- AgAlO2 [P31m]: ML-r2SCAN estimated rate of change of the minimum vertical gap with the natural logarithm of volume -3.74 eV
- SrAg5In2 [I4/mmm]: ML-r2SCAN negative of the ratio of the real to the imaginary part of the permittivity at 633 nm 1.18
- ZnMnIrAl [F-43m]: ML-r2SCAN spin polarisation P(EF) 7 %
- Sr2Ni3MgGa4 [P-4m2]: ML-r2SCAN net spin moment 0.001 Bohr magnetons per atom
- C2H7MnN6S [P21/c]: ML-r2SCAN+rVV10 Poisson's coefficient ν 0.302
- GaCu3Sr2 [Cmmm]: ML-r2SCAN interband part of Im ε(ω) at a photon energy of 3 eV 5.53
- Re2PtIn [P4/mmm]: ML-r2SCAN intensity reflection coefficient at 550 nm 56.7 %
- C14H24Ag2F4O4S4 [P-1]: ML-r2SCAN+rVV10 transverse acoustic velocity 1.73 km/s
- bismuth tellurochloride [P63mc]: ML-r2SCAN+rVV10 first-order pressure coefficient of the electronic gap -92 meV/GPa
- RhSSi2 [Pmc21]: ML-r2SCAN intensity reflection coefficient at 650 nm 37.5 %
- ZrTeP [P-62m]: ML-r2SCAN C11 137 GPa
- C6H8O4Zn [I-4m2]: ML-r2SCAN r2SCAN gap without SOC 5.51 eV
- barium metatantalate(20-1) slab [C2/m]: ML-r2SCAN estimated forbidden gap width at the crystal surface 4.13 eV
- Ba4Zr3O10 [Fmm2]: ML-r2SCAN Fröhlich coupling constant α for electrons 2.94
- Fr2MnHF3 [Immm]: ML-r2SCAN shifted to the HSE06 gap lowest photon energy with direct absorption coefficient α_dir ≥ 1 μm⁻¹ 5.06 eV
- HfGa4SO10 [Pnma]: ML-r2SCAN shifted to the HSE06 gap Δn at 589 nm 0.046